{"compound": "tetragonal Cu₂ZnSnSe₄ (001) with a tetragonal AlInP₂ (001) [zincblende (100)] overlayer, coincidence cell 2", "method": "ML-r2SCAN+rVV10 with HSE06 band edges", "valence offset (film less substrate) [eV]": -0.33}
{"compound": "tetragonal CuGaSe₂ (110) with a cubic In₂O₃ (100) overlayer, coincidence cell 2", "method": "ML-r2SCAN+rVV10 with HSE06 band edges", "valence offset (film less substrate) [eV]": -2.25}
{"compound": "Pcca BiGaO3(001) on I222 Ag2BaSnSe4(001)", "method": "ML-r2SCAN+rVV10 with HSE06 band edges", "valence offset (film less substrate) [eV]": -2.37}
{"compound": "orthorhombic InI (010) with a rhombohedral RbTmS₂ (101̄1) overlayer", "method": "ML-r2SCAN+rVV10 with HSE06 band edges", "remark": "4f levels left out", "valence offset (film less substrate) [eV]": -1.40}
{"compound": "monoclinic AlGa₃N₄ (010) [wurtzite (11-20)] with an antifluorite K₂Te (110) overlayer", "method": "ML-r2SCAN+rVV10 with HSE06 band edges", "valence offset (film less substrate) [eV]": 0.77}
{"compound": "P63/mmc MoSe2(0001) on P63/mmc Sc2O2S(0001)", "method": "ML-r2SCAN+rVV10 with HSE06 band edges", "valence offset (film less substrate) [eV]": 0.53}
{"compound": "Pnma SrCaSi(100) on Fm-3m MnS(100)", "method": "ML-r2SCAN+rVV10 with HSE06 band edges", "valence offset (film less substrate) [eV]": 1.27}
{"compound": "tetragonal ThOTe (001) with an orthorhombic Gd₃NbO₇ (010) overlayer", "method": "ML-r2SCAN+rVV10 with HSE06 band edges", "remark": "4f levels left out", "valence offset (film less substrate) [eV]": -1.81}
{"compound": "tetragonal GeO₂ (100) with an orthorhombic YAlO₃ (001) overlayer", "method": "ML-r2SCAN+rVV10 with HSE06 band edges", "valence offset (film less substrate) [eV]": -0.37}
{"compound": "tetragonal Bi₂OS₂ (001) with a cubic CdSe (110) overlayer, coincidence cell 2", "method": "ML-r2SCAN+rVV10 with HSE06 band edges", "valence offset (film less substrate) [eV]": -0.20}
{"compound": "F-43m GaN(110) on P6222 CrSi2(10-10)", "method": "ML-r2SCAN+rVV10 with HSE06 band edges", "valence offset (film less substrate) [eV]": -1.98}
{"compound": "R-3m AgScO2(0001) on Pm-3m BaSnO3(100)", "method": "ML-r2SCAN+rVV10 with HSE06 band edges", "valence offset (film less substrate) [eV]": 1.28}